Estimated by a model fitted to DFT

Calculations on CrO2 (110) [P4_2/mnm] on top of BaZrO3 (100) [Pm-3m] with ML-r2SCAN+rVV10 (remark: this method failed a lab check: work of separation) yield a work of separation of 1.12 J/m².
With ML-r2SCAN+rVV10, we obtain for the Os (0001)/TaN-terminated ε-TaN-structured TaN (0001) interface (remark: this method has passed no lab check, and failed one on pairs that react) a work of separation of 3.46 J/m².
With ML-r2SCAN+rVV10, we obtain for SrH2 (100) [Pnma] on top of Bi4Ge3O12 (100) [I-43d] a work of separation of 1.03 J/m².
Calculations on Sn (100) [I4_1/amd] on top of SmRh (111) [Pm-3m] with ML-r2SCAN+rVV10 yield a work of separation of 2.51 J/m².
With ML-r2SCAN+rVV10, we obtain for Ca3SnO (110) [Pm-3m] on top of AlF3 (10-14) [R-3c] a work of separation of 1.08 J/m².
Calculations on ZrSi2 (001) [Cmcm] on top of RuB2 (001) [Pmmn] with ML-r2SCAN+rVV10 yield a work of separation of 3.74 J/m².
With ML-r2SCAN+rVV10, we obtain for Pd3S (111) [Cmcm] on top of Lu (10-10) [P6_3/mmc] a work of separation of 4.57 J/m².
With ML-r2SCAN+rVV10, we obtain for P-3m1 Co2AlSi2(01-11) on Pm-3m TiRe(111) a work of separation of 4.63 J/m².